Estimates, from a fitted model

For each compound: ML-estimated forbidden gap [electron volts]; ML-estimated volume per atom [Å³]; ML-estimated heat of formation [eV/atom]; ML-estimated highest Raman-active frequency [cm⁻¹]; ML-estimated shear modulus [GPa]
Li<sub>5</sub>SnN<sub>3</sub> (lithium tin nitride) 2.56 9.9 -0.56 650 69
Mg<sub>1.92</sub>Sn<sub>0.08</sub>Ge (magnesium tin germanide) 0.63 22 -0.35 265 44.8
FeP<sub>2</sub>H<sub>5</sub>O<sub>9</sub> 3.09 9.8 -1.8 3007 27.1
Rb<sub>1.95</sub>Ba<sub>1.88</sub>Sr<sub>0.12</sub>CoS<sub>2</sub>O<sub>2</sub> 1.88 25 -1.9 600 19.0
Li<sub>0.95</sub>Rb<sub>0.05</sub>Cl (lithium rubidium chloride) 8.98 18.2 -2.1 231 19.1
Cs<sub>3</sub>Ta<sub>2</sub>SnSe<sub>11</sub> (cesium tantalum tin selenide) 1.49 32 -0.9 303 8.9
monoclinic InSb<sub>2</sub>Te<sub>4</sub>Br (C2/m) 0.81 32 -0.29 167 13.9
monoclinic C<sub>5</sub>O<sub>4</sub>Se<sub>3</sub> (P2<sub>1</sub>/c) 2.94 16.7 -0.30 1947 6.6
BaTl<sub>0.24</sub>Al<sub>3.76</sub>Sb<sub>2</sub>O<sub>12</sub> 4.57 11.6 -2.8 893 67
Li<sub>5</sub>Fe<sub>2</sub>N<sub>3</sub> (lithium iron nitride) 1.51 10.0 -0.53 715 54
Bi<sub>4</sub>Si<sub>2.95</sub>B<sub>0.05</sub>O<sub>12</sub> 4.39 14.3 -2.2 997 50
SrTa<sub>0.15</sub>CdAs<sub>1.85</sub>O<sub>7</sub> 4.09 14.0 -2.0 941 33.4
Zn<sub>0.73</sub>Mg<sub>0.27</sub>S (zinc magnesium sulfide) 3.95 20 -1.2 366 28.0
Mn<sub>0.5</sub>Sn<sub>0.5</sub>Ga<sub>2</sub>O<sub>4</sub> (manganese tin gallium oxide) 3.45 13.7 -2.1 804 35.8
CdTe2O5 3.63 15.7 -1.2 739 22.5
RbSb<sub>3</sub>S<sub>5</sub> 1.89 27 -0.53 344 12.6
Rb2.4Cs0.6As 0.71 41 -0.45 121 5.6
CeOF 3.10 15.4 -4.1 425 54
Na<sub>1.7</sub>Li<sub>0.3</sub>In<sub>2</sub>SiS<sub>6</sub> 3.34 24 -1.0 551 13.1
Ca10Ge16(N2O17)3 4.16 12.8 -2.0 1118 31.2
Sr<sub>3</sub>P<sub>3</sub>BrO<sub>10</sub> 6.72 14.9 -3.1 1133 34.9
Sr3Co2I2O5 2.10 18.2 -2.2 620 31.1
Mn<sub>0.9</sub>Zn<sub>0.1</sub>H<sub>2</sub> (manganese zinc hydride) 2.92 8.3 -0.10 1779 37.8
NiTl<sub>2</sub>Te<sub>4</sub> 0.22 29 -0.19 198 12.9
Al<sub>0.12</sub>Ga<sub>0.88</sub>P (aluminum gallium phosphide) 2.28 20 -0.55 426 53
CsSbP<sub>2</sub>S<sub>6</sub> 2.85 26 -0.60 575 9.5
RbPr0.5Bi1.5Ag3Te5 0.54 31 -0.48 165 14.7
Sm<sub>3</sub>Si<sub>5</sub>N<sub>9</sub>O 3.80 12.2 -1.7 1078 96
BaRb<sub>4</sub>Ge<sub>2</sub>S<sub>7</sub> 3.25 30 -1.3 439 10.1
Cd<sub>2</sub>Sb<sub>2</sub>Se<sub>3</sub>O<sub>2</sub> 1.61 22 -0.79 546 18.0
cubic AlSb<sub>0.9</sub>Bi<sub>0.1</sub> (F-43m) 1.40 29 -0.24 339 30.0
Pb<sub>4</sub>V<sub>2</sub>Se<sub>6</sub>S<sub>21</sub> 1.46 24 -0.30 509 11.3